About these data: all values are estimated by a machine-learned model of the named method and are neither calculated nor measured. Some random noise has been added.

[surrogate r2SCAN] The best-site segregation energy (interface minus semiconductor interior) for Au at an interstitial site at an interface site in the Pd2Ge/Si(111) stack (remark: an idealized interface) is about -2.7 eV.
Within surrogate r2SCAN, the solute segregation energy (energy with the dopant at its preferred interface site less that with it in the semiconductor) for ZrC on Si(110) with Co at an interstitial site at the interface (remark: an idealized interface) comes to -2.0 eV.
Surrogate r2SCAN puts the bulk-to-interface segregation energy for an extra Cl atom between lattice sites at the plane of contact between Sc2Pt and Si(111) (remark: an idealized interface) at -3.77 eV.
The entry for the Y5Sn3/Si(001) interface with the Hf_i defect (remark: an idealized interface) records the surrogate r2SCAN best-site segregation energy (interface minus semiconductor interior) as -1.3 eV.
When one H atom in an interstitial position at the Si(110) face beneath a layer of TaGe2 (remark: an idealized interface) is treated with surrogate r2SCAN, the segregation energy (energy change on moving the dopant from inside the semiconductor to its most stable interface site) is -1.7 eV.
Result for As occupying one Si site in the interfacial region of Cu/Si(110) (remark: an idealized interface), surrogate r2SCAN level, dopant segregation energy: about -0.29 eV.
Using surrogate r2SCAN, we find that the energy of segregation (dopant at the optimal interface site minus dopant in the semiconductor) for ZrC (rock salt) on Si(110) with the Sn-on-Si substitution at the interface (remark: an idealized interface) is 0.0 eV.
Estimated segregation energy per atom (most stable interface position minus a position inside the semiconductor) for a single Fe interstitial sitting between the EuSi2 film and the Ge(110) surface (remark: an idealized interface) (surrogate r2SCAN): about -4.76 eV.
The segregation energy that surrogate r2SCAN assigns to the Yb3Ge5/Ge(001) interface with one Ta atom in an interstitial position (remark: an idealized interface) is -2.26 eV.
The segregation energy (negative when the best interface site is more stable than a site inside the semiconductor) obtained with surrogate r2SCAN for Sb occupying one Si site sitting between the Er3Si5 (AlB2 type with ordered vacancies) film and the Si(110) surface (remark: an idealized interface) is -1.5 eV.
We report the surrogate r2SCAN dopant segregation energy for Se occupying one Ge site at the interface between HfGe2 and Ge(001) (remark: an idealized interface) as about -3.74 eV.
The table lists the surrogate r2SCAN segregation energy (energy change on moving the dopant from inside the semiconductor to its most stable interface site) for Zr at an interstitial site at an interface site in the Hf5Ge3/Si(111) stack (remark: an idealized interface) as about -3.6 eV.
For reference, the surrogate r2SCAN dopant segregation energy (best interface site relative to the semiconductor interior, negative if the interface is preferred) for an interface between PdGe (MnP type) and Si(111) containing the Sc_i defect (remark: an idealized interface) is about -1.7 eV.
Note that the surrogate r2SCAN interfacial segregation energy for one W atom in an interstitial position at the buried interface of La4Rh3-covered Si(111) (remark: an idealized interface) is -1.1 eV.
The value we adopt for the surrogate r2SCAN bulk-to-interface transfer energy (dopant energy at the best interface site minus that in the semiconductor) of one Sb atom in place of a host Si atom at the interface of Si(111) with an overlayer of HfRh (relaxed from COD 1522742) (remark: an idealized interface) is -0.9 eV.
